formula; symmetry; theory; m_e* [m0]
Sc2BSb3O12; Cc, No. 9; ML-r²SCAN+rVV10; 0.49
Ca2Cu3SbO6; R-3c; ML-r²SCAN; 0.63
Sr4PI5; C2/m, No. 12; ML-r²SCAN+rVV10; 0.53
HgTeSe4; P2/c, No. 13; ML-r²SCAN; 0.32
SrCr2SnO6; R3, No. 146; ML-r²SCAN+U; 1.15
Sc2NiGeF10; C2221, No. 20; ML-r²SCAN; 15.3
Mg10Hg5S3O24; Pmn21, No. 31; ML-r²SCAN; 0.47
P2Si2O8(SO4); Cc, No. 9; ML-r²SCAN; 0.60
Rb2Sb4O11; C2/m; ML-r²SCAN; 0.40
SrCrRhO6; P312, No. 149; ML-r²SCAN+U; 6.6
Na3LaO2S2; Pbca, No. 61; ML-r²SCAN; 1.04
Ag5GaBr8; I-4m2, No. 119; ML-r²SCAN+rVV10; 0.30